Machine-learning estimates, not calculations

When a rhombohedral Ni$_{3}$Se$_{2}$(10$\bar{1}$1)/cubic PbTe(100) junction is calculated with ML-estimated r2SCAN+rVV10 (remark: this method failed a lab check: work of separation), the work of separation is 0.53 J/m². When a cubic Pd$_{13}$Te$_{3}$(111)/hexagonal Ti$_{2}$GaC(0001) junction is calculated with ML-estimated r2SCAN+rVV10, the work of separation is 4.23 J/m². When a cubic Na(111)/rhombohedral CrGeTe$_{3}$(0001) junction is calculated with ML-estimated r2SCAN+rVV10 (remark: this method failed a lab check: work of separation), the work of separation is 0.63 J/m². We ran ML-estimated r2SCAN+rVV10 on P63/mmc VP(10-10) on P-6m2 WN(10-12) and found that its work of separation is 3.59 J/m². When a cubic Co$_{2}$MnSi(110)/cubic ZnSe(110) junction is calculated with ML-estimated r2SCAN+rVV10 (remark: this method failed a lab check: work of separation), the work of separation is 1.55 J/m². When Ta$_{2}$B(101) covered by Ta(110) is calculated with ML-estimated r2SCAN+rVV10 (remark: this method has passed no lab check, and failed one on pairs that react), the work of separation is 4.79 J/m². When a cubic Na$_{2}$S(111)/tetragonal FeGa$_{3}$(111) junction is calculated with ML-estimated r2SCAN+rVV10, the work of separation is 0.68 J/m². When a tetragonal Ti$_{5}$Se$_{4}$(100)/cubic HoS(100) junction is calculated with ML-estimated r2SCAN+rVV10, the work of separation is 0.7 J/m². We ran ML-estimated r2SCAN+rVV10 on a tetragonal ZrAl$_{3}$(001)/orthorhombic OsP$_{2}$(101) junction (remark: this method failed a lab check: work of separation) and found that its work of separation is 3.49 J/m². When a cubic ZrW$_{2}$(111)/hexagonal Ni$_{3}$N(0001) junction is calculated with ML-estimated r2SCAN+rVV10, the work of separation is 5.48 J/m². When a tetragonal Nb$_{3}$B$_{2}$(110)/trigonal Sc$_{2}$C(0001) junction is calculated with ML-estimated r2SCAN+rVV10, the work of separation is 3.76 J/m². When a rhombohedral NiCl$_{2}$(0001)/tetragonal ZrSiO$_{4}$(100) junction is calculated with ML-estimated r2SCAN+rVV10, the work of separation is 0.29 J/m². When corundum-type Al$_{2}$O$_{3}$(11$\bar{2}$0) covered by CuAu(101) is calculated with ML-estimated r2SCAN+rVV10 (remark: this method failed a lab check: a work of adhesion's change between two substrates), the work of separation is 1.23 J/m². We ran ML-estimated r2SCAN+rVV10 on quartz-type GeO$_{2}$(0001) covered by Al$_{3}$Sc(111) (remark: this method failed a lab check: a work of adhesion's change between two substrates) and found that its work of separation is 0.58 J/m². When B-ended VB$_{2}$(0001) covered by Ir(001) is calculated with ML-estimated r2SCAN+rVV10 (remark: this method has passed no lab check, and failed one on pairs that react), the work of separation is 5.23 J/m². When P63/mmc MoS2(0001) on Cmce P(010) is calculated with ML-estimated r2SCAN+rVV10, the work of separation is 0.32 J/m². When an orthorhombic V$_{6}$Si$_{5}$(110)/rhombohedral PdCoO$_{2}$(0001) junction is calculated with ML-estimated r2SCAN+rVV10, the work of separation is 5.19 J/m². When an orthorhombic PtGe(001)/cubic GaAs(110) junction is calculated with ML-estimated r2SCAN+rVV10 (remark: this method failed a lab check: work of separation), the work of separation is 1.12 J/m². When a W(100) [Pm$\bar{3}$n]/cubic CaS(100) junction is calculated with ML-estimated r2SCAN+rVV10 (remark: this method failed a lab check: work of separation), the work of separation is 1.36 J/m². When a cubic KF(100)/rhombohedral YI$_{3}$(0001) junction is calculated with ML-estimated r2SCAN+rVV10, the work of separation is 0.16 J/m². We ran ML-estimated r2SCAN+rVV10 on a trigonal Zr$_{5}$Te$_{6}$(11$\bar{2}$0)/cubic LiI(110) junction (remark: this method failed a lab check: work of separation) and found that its work of separation is 0.43 J/m². When Pnma LaCrO₃(001)/F4̄3m CuCl(110) is calculated with ML-estimated r2SCAN+rVV10, the work of separation is 0.73 J/m². We ran ML-estimated r2SCAN+rVV10 on an orthorhombic Ca$_{3}$SiO(100)/tetragonal MnF$_{2}$(100) junction and found that its work of separation is 1.69 J/m². We ran ML-estimated r2SCAN+rVV10 on a hexagonal Ti$_{2}$GaC(0001)/hexagonal Zr$_{5}$Al$_{3}$C(0001) junction and found that its work of separation is 3.83 J/m². When a tetragonal TaO$_{2}$(100)/SnSe(100) [Pnma] junction is calculated with ML-estimated r2SCAN+rVV10 (remark: this method failed a lab check: work of separation), the work of separation is 0.28 J/m². We ran ML-estimated r2SCAN+rVV10 on Pnma Ca2Sn(001) on P63/mmc MnTe(10-12) and found that its work of separation is 1.16 J/m². When a cubic Ni(100)/orthorhombic Rh$_{2}$O$_{3}$(001) junction is calculated with ML-estimated r2SCAN+rVV10 (remark: this method failed a lab check: work of separation), the work of separation is 3.3 J/m². When a tetragonal ZnGeP$_{2}$(110)/cubic MgS(100) junction is calculated with ML-estimated r2SCAN+rVV10, the work of separation is 0.52 J/m². We ran ML-estimated r2SCAN+rVV10 on a cubic Pb(110)/cubic K$_{3}$AuO(110) junction (remark: this method failed a lab check: work of separation) and found that its work of separation is 0.62 J/m². We ran ML-estimated r2SCAN+rVV10 on a tetragonal ZrO$_{2}$(101)/orthorhombic Cu$_{2}$HgSiSe$_{4}$(110) junction and found that its work of separation is 0.4 J/m². We ran ML-estimated r2SCAN+rVV10 on an orthorhombic BiTi$_{8}$O$_{7}$(010)/hexagonal Zn(10$\bar{1}$0) junction and found that its work of separation is 1.31 J/m². We ran ML-estimated r2SCAN+rVV10 on a tetragonal In(101)/cubic Al(100) junction and found that its work of separation is 1.29 J/m².